This document contains no calculations or measurements, only machine-learned estimates of what each named method would give. Some random noise has been added.

Estimated interface segregation energy (lowest-energy interface site minus semiconductor bulk site) for an extra O atom between lattice sites sitting between the Ca5Ge3 (relaxed from COD 1525750) film and the Si(100) surface (remark: an idealized interface) (ML-predicted r2SCAN): -2.1 eV.
For the Ru_i defect at an interface site in the TaCr2/Ge(100) stack (remark: an idealized interface), the interfacial segregation energy expected from ML-predicted r2SCAN is -2.5 eV.
Within ML-predicted r2SCAN, the segregation energy (negative when the best interface site is more stable than a site inside the semiconductor) for substitutional Sb on the Si site placed at the Sb-on-SiGe(110) interface (remark: an idealized interface) comes to -0.55 eV.
Using ML-predicted r2SCAN, we find that the bulk-to-interface transfer energy (dopant energy at the best interface site minus that in the semiconductor) for Bi substituting for Si sitting between the Li film and the Si(100) surface (remark: an idealized interface) is -0.8 eV.
ML-predicted r2SCAN segregation energy (energy change on moving the dopant from inside the semiconductor to its most stable interface site) for the Sc3In/Si(110) interface with one S atom in place of a host Si atom (remark: an idealized interface): -3.09 eV.
Turning to Bi on a host lattice site at the SiGe(110) face beneath a layer of IrGe (remark: an idealized interface), the ML-predicted r2SCAN dopant segregation energy (best interface site relative to the semiconductor interior, negative if the interface is preferred) amounts to -1.7 eV.
ML-predicted r2SCAN interface segregation energy (lowest-energy interface site minus semiconductor bulk site) for Be substituting for Si in the interfacial region of IrSn2/Si(110) (remark: an idealized interface): about -2.4 eV.
This section concerns the Zn interstitial at the junction of a-Lu2O3 and Ge(100) (remark: an idealized interface; a learned potential made the glass), whose segregation energy (negative when the best interface site is more stable than a site inside the semiconductor) in ML-predicted r2SCAN is about -1.6 eV.
As for an interface between a-Al2Ti2O7 and Si(100) containing a single In atom replacing Si (remark: an idealized interface; a learned potential made the glass), the segregation energy with ML-predicted r2SCAN comes out at -0.20 eV.
Q: What is the ML-predicted r2SCAN segregation energy (dopant energy at the best interface site minus that inside the semiconductor) for In on a host lattice site where Re (hcp) meets Ge(110) (remark: an idealized interface)? A: -0.6 eV.
For the interfacial dopant segregation energy for interstitial Au at the interface that SiGe(100) forms with ScGe (remark: an idealized interface), the ML-predicted r2SCAN value is -1.3 eV.
The ML-predicted r2SCAN segregation energy (negative when the best interface site is more stable than a site inside the semiconductor) for substitutional Zn at the buried interface of Sb-covered Si(100) (remark: an idealized interface) is -1.4 eV.
The dopant segregation energy (positive if the dopant prefers the semiconductor interior to every interface site) obtained with ML-predicted r2SCAN for the Ni interstitial at the interface between Er3Si5 and Ge(100) (remark: an idealized interface) is -2.18 eV.
Applied to an interstitial O atom in the interfacial region of BaGe6/Si(110) (remark: an idealized interface), ML-predicted r2SCAN gives the bulk-to-interface segregation energy as -1.2 eV.
Result for the P_Si substitutional defect at an interface site in the NbIr (relaxed from COD 2310164)/Si(110) stack (remark: an idealized interface), ML-predicted r2SCAN level, minimum segregation energy (interface minus semiconductor interior, at the most favourable site): -0.76 eV.
Note that the ML-predicted r2SCAN segregation energy per atom (most stable interface position minus a position inside the semiconductor) for an extra Ru atom between lattice sites sitting between the K film and the Si(100) surface (remark: an idealized interface) is -0.6 eV.
With the ML-predicted r2SCAN functional, the segregation energy per dopant atom for interstitial C where a-Nb0.9Ti0.1O2.45 meets SiGe(100) (remark: an idealized interface; a learned potential made the glass) works out to -2.75 eV.
